# Machine-learning estimates for real and hypothetical materials

We ran ML-r2SCAN on a-LaTaSiOx (La:Ta:Si = 36:34:30) (remark: a learned potential made the glass) and found that its estimated electronic band gap taking tail states into account is 4.11 eV. We ran ML-HSE06 on a-La-Ta-O-N (cation ratio La:Ta = 75:25, N/(N+O) = 0.2) (remark: a learned potential made the glass) and found that its estimated electronic band gap taking tail states into account is 3.89 eV. When amorphous Si40Al39Th21 oxide is calculated with ML-r2SCAN (remark: a learned potential made the glass), the estimated electronic band gap taking tail states into account is 4.37 eV. We ran ML-r2SCAN on amorphous germanium strontium oxide (Sr/(Ge+Sr) = 0.09) (remark: a learned potential made the glass) and found that its estimated electronic band gap taking tail states into account is 3.49 eV. We ran ML-r2SCAN+D3 on a-Ge–Si–Sb–Se (24 at.% Ge, 15 at.% Si, 15 at.% Sb and 46 at.% Se) (remark: a learned potential made the glass) and found that its estimated Eg excluding tail states is 1.42 eV. When a-Ga–Ge–Te (13 at.% Ga, 35 at.% Ge and 52 at.% Te) is calculated with ML-HSE06 (remark: a learned potential made the glass), the estimated Eg excluding tail states is 1.36 eV. We ran ML-HSE06 on amorphous As31Te69 (remark: a learned potential made the glass) and found that its estimated Eg excluding tail states is 1.25 eV. When a-Ga–As–Se–S (11 at.% Ga, 13 at.% As, 47 at.% Se and 29 at.% S) is calculated with ML-r2SCAN+D3 (remark: a learned potential made the glass), the estimated Eg excluding tail states is 1.48 eV. We ran ML-HSE06 on a-SiTaOx (Si:Ta = 60:40) (remark: a learned potential made the glass) and found that its estimated electronic band gap taking tail states into account is 5.19 eV. When a-Si–As–Te–Se (5 at.% Si, 12 at.% As, 37 at.% Te and 46 at.% Se) is calculated with ML-HSE06 (remark: a learned potential made the glass), the estimated Eg excluding tail states is 1.64 eV. We ran ML-r2SCAN+D3 on a-Ge–As–Te–Se (14 at.% Ge, 42 at.% As, 15 at.% Te and 29 at.% Se) (remark: a learned potential made the glass) and found that its estimated Eg excluding tail states is 1.34 eV. We ran ML-HSE06 on amorphous Ge29Si6Sb15Se50 (remark: a learned potential made the glass) and found that its estimated Eg excluding tail states is 1.79 eV.